All values below are estimates from a machine-learned model of what the named method would give, not calculations or measurements. Some random noise has been added.

Density functional theory with surrogate r2SCAN meta-GGA puts the relaxed work of separation (impurity left on the energetically preferred surface) for the Au(111)/RhSi(001) (FeSi type) interface with carbon at a dose of 1.2e15 cm^-2 (remark: not checked against measurements) at about 0.3 J m-2.
This section concerns selenium replacing oxygen adjacent to an oxygen vacancy defect in fluorite CeO2, whose binding energy (neutral defects, energy released on pairing) in surrogate HSE06 hybrid DFT is 0.2 eV.
The binding energy (neutral pair from neutral constituents, energy released on pairing) that surrogate HSE06 hybrid DFT assigns to an interstitial oxygen atom complexed with an interstitial vanadium atom in diamond cubic Si is 0.59 eV.
In the case of an extra boron atom between lattice sites in the interfacial region of IrSi (MnP type)/SiGe(110) (remark: an idealized interface), the segregation energy per atom (most stable interface position minus a position inside the semiconductor) from surrogate r2SCAN meta-GGA is -2.6 eV.
For an interstitial Fe atom paired with interstitial O (Fe$_{\mathrm{i}}$–O$_{\mathrm{i}}$) in quartz-type germanium dioxide, the binding energy E$_b$ (neutral pair from neutral constituents, positive means attraction) expected from surrogate HSE06 hybrid DFT is 4.4 eV.
The surrogate HSE06 hybrid DFT prediction for the binding energy E_b for neutral defects (positive means attraction) of the Ba_Ti–V_O center in anatase TiO2 (I41/amd) is 5.86 eV.
In the case of the RhSn2/Si(001) interface with a single boron atom replacing Si (remark: an idealized interface), the interface segregation energy from surrogate r2SCAN meta-GGA is about -1.00 eV.
The surrogate r2SCAN meta-GGA result for the interface segregation energy (referenced to the dopant inside the semiconductor, negative if the best interface site attracts it) of an extra carbon atom between lattice sites at an interface site in the AgZn (relaxed from COD 9008800)/Si(111) stack (remark: an idealized interface) is about -1.30 eV.
Density functional theory with surrogate HSE06 hybrid DFT puts the Eb (positive means attraction) for neutral defects for interstitial Nb next to interstitial Sc in rutile TiO2 (P42/mnm) at -0.7 eV.
The surrogate r2SCAN+rVV10 relaxed adhesion energy (work per area to split the interface, minimized over which surface keeps the impurity) for the Au(001)/Nb2C(01-12) (anti-CdI2 type) stack with carbon at 0.21 monolayer coverage between the layers (remark: this method has passed no lab check, and failed one on pairs that react) is 2.85 J m-2.
The relaxed separation energy per unit area for the Cr(110)/Ta2O5(111) (B-type pentoxide type) boundary decorated with 8.0 carbon atoms per square nanometre (remark: not checked against measurements), according to surrogate r2SCAN meta-GGA, is about 0.16 J m-2.
System: an interface between ZrGe2 (C49) and Ge(111) containing interstitial carbon (remark: an idealized interface); functional: surrogate r2SCAN meta-GGA; dopant segregation energy (positive if the dopant prefers the semiconductor interior to every interface site): -2.4 eV.
According to surrogate HSE06 hybrid DFT, the binding energy (positive if bound) for neutral defects for P on Sb's site next to interstitial F in zinc-blende GaSb (F-43m) equals 0.6 eV.
